Estimates from a network trained on simulations for known or invented materials (not first-principles results).

Crystal  Space group  Theory  Reflectance (633 nm) [%]
Sr-Co-Zn compound Sr₄CoZn  F4̄3m, No. 216  ML-r2SCAN meta-GGA  61
Sr3CuGa3Sn2  P-62m  ML-r2SCAN meta-GGA  63
Ca₉HfZn₆RuPt₂  P4mm, No. 99  ML-r2SCAN meta-GGA  64
Sc-Hf-Ni-Sn compound ScHfNi₂Sn₄  Amm2, No. 38  ML-r2SCAN meta-GGA  54
Sc-Mg-Pd-Cu compound ScMgPdCu  F4̄3m, No. 216  ML-r2SCAN meta-GGA  66
zirconium copper nitride Zr₆Cu₂N  C2/m, No. 12  ML-r2SCAN meta-GGA  57
Ti₃GeCN  P3̄m1, No. 164  ML-r2SCAN meta-GGA  58
Ni-Rh-Ga compound NiRhGa  P4/nmm, No. 129  ML-r2SCAN meta-GGA  58
Y5Ag2Ga2  Cmce  ML-r2SCAN meta-GGA  56
W9Si  P4/nmm  ML-r2SCAN meta-GGA  58
Ca2CuPt  Fm-3m  ML-r2SCAN meta-GGA  65
Tm-Cu-Ga compound Tm₆Cu₁₆Ga₇  Fm3̄m, No. 225  ML-r2SCAN meta-GGA  64
La8IrSn2  C2/m  ML-r2SCAN meta-GGA  56
Sc-Ag-Al compound Sc₆AgAl  I4/mmm, No. 139  ML-r2SCAN meta-GGA  51
calcium nickel germanide CaNi₄Ge₂  I4/mcm, No. 140  ML-r2SCAN meta-GGA  53
In-Bi-Pd compound InBi₃Pd  P1, No. 1  ML-r2SCAN+rVV10  68
Y4Mn3Al5Co3Ni7  P4/mbm  ML-r2SCAN meta-GGA  56
Y-Pd-Au compound Y₃PdAu₅  P6̄2m, No. 189  ML-r2SCAN meta-GGA  52
barium palladium arsenide Ba₃Pd₃As₂  Cmcm, No. 63  ML-r2SCAN+rVV10  42
ordered Hf₂.₅Ti₂.₅Mg₃N₇  R3, No. 146  ML-r2SCAN meta-GGA  41
lanthanum gallium copper boride La₉Ga₁₀Cu₆B  P4/nmm, No. 129  ML-r2SCAN meta-GGA  56
N₅CoIr₄  Cm, No. 8  ML-r2SCAN meta-GGA  49
Ba6PdIn  C2/m  ML-r2SCAN+rVV10  55
Hf-Sc-Al compound Hf₃Sc₄Al₃  R3̄m, No. 166  ML-r2SCAN meta-GGA  53